Machine-learning estimates, not calculations

1. F-43m CuBr(110) on Fd-3m ZnAl2O4(110): ML-estimated r2SCAN+rVV10 work of separation 0.82 J/m²
2. hexagonal AuSn(101̄0)/cubic LiZn(100) interface: ML-estimated r2SCAN+rVV10 work of separation 1.67 J/m²
3. CsCl-type HoHg(110)/cubic MgSe₂(110) interface: ML-estimated r2SCAN+rVV10 (remark: this method failed a lab check: work of separation) work of separation 2.53 J/m²
4. R-3m Ti5Al2C3(0001) on F-43m BN(111)A: ML-estimated r2SCAN+rVV10 (remark: this method failed a lab check: work of separation) work of separation 4.5 J/m²
5. hexagonal Mg(101̄0)/rhombohedral La₄Ti₃O₁₂(011̄2) interface: ML-estimated r2SCAN+rVV10 (remark: this method failed a lab check: work of separation) work of separation 1.1 J/m²
6. C2/c Cu6Sn5(100) on R-3m LaSb5O12(10-14): ML-estimated r2SCAN+rVV10 (remark: this method failed a lab check: work of separation) work of separation 1.64 J/m²
7. Fm-3m Au(100) on I4/mmm Ca4Sb2O(001): ML-estimated r2SCAN+rVV10 (remark: this method failed a lab check: work of separation) work of separation 1.47 J/m²
8. hexagonal TaS₂(0001)/tetragonal Rb₂HgO₂(001) interface: ML-estimated r2SCAN+rVV10 (remark: this method failed a lab check: work of separation) work of separation 0.4 J/m²
9. orthorhombic V₃B₄(112)/hexagonal TaSi₂(0001) interface: ML-estimated r2SCAN+rVV10 work of separation 4.13 J/m²
10. P213 CoSi(111) on Fm-3m Co(111): ML-estimated r2SCAN+rVV10 work of separation 3.71 J/m²
11. oP₁₀-CrB₄(001)/orthorhombic Cr₃C₂(001) interface: ML-estimated r2SCAN+rVV10 work of separation 4.92 J/m²
12. P4/mmm TiAl(101) on R-3c GaF3(0001): ML-estimated r2SCAN+rVV10 (remark: this method failed a lab check: work of separation) work of separation 2.48 J/m²
13. cubic Ir₃Ge₇(100)/rock-salt GdSb(100) interface: ML-estimated r2SCAN+rVV10 work of separation 1.73 J/m²
14. Hf(0001) on Ta2C(01−12) (anti-CdI2 structure): ML-estimated r2SCAN+rVV10 (remark: this method has passed no lab check, and failed one on pairs that react) work of separation 4.01 J/m²
15. NaCl-type ThSe(100)/stannite Cu₂CdSnTe₄(001) interface: ML-estimated r2SCAN+rVV10 (remark: this method failed a lab check: work of separation) work of separation 1.19 J/m²
16. monoclinic TiO(201̄)/6H SiC(101̄0) interface: ML-estimated r2SCAN+rVV10 (remark: this method failed a lab check: work of separation) work of separation 3.15 J/m²
17. monoclinic PrNbO₄(221̄)/rhombohedral SmSI(0001) interface: ML-estimated r2SCAN+rVV10 work of separation 0.44 J/m²
18. tetragonal NbAs(001)/rhombohedral RbPrSe₂(101̄1) interface: ML-estimated r2SCAN+rVV10 (remark: this method failed a lab check: work of separation) work of separation 1.08 J/m²
19. cubic HfW₂(110)/monoclinic HfSe₃(001) interface: ML-estimated r2SCAN+rVV10 (remark: this method failed a lab check: work of separation) work of separation 2.68 J/m²
20. Fm-3m PbTe(111) on I-42d CuBSe2(103): ML-estimated r2SCAN+rVV10 work of separation 0.59 J/m²
21. P6222 NbSi2(0001) on Pm-3m HfIr3(111): ML-estimated r2SCAN+rVV10 work of separation 5.31 J/m²
22. cubic HfN(100)/hexagonal Zn(0001) interface: ML-estimated r2SCAN+rVV10 work of separation 1.77 J/m²
23. fcc Cu(111)/NaCl-type NdTe(100) interface: ML-estimated r2SCAN+rVV10 work of separation 1.59 J/m²
24. P42/mnm IrO2(100) on P-6m2 MoP(10-11): ML-estimated r2SCAN+rVV10 work of separation 3.51 J/m²